Here, Rb3TbNb2Cl16 has an ML-estimated melting point of 696 K.
Under ambient conditions, BaNiBr4 has an ML-estimated melting point of 918 K.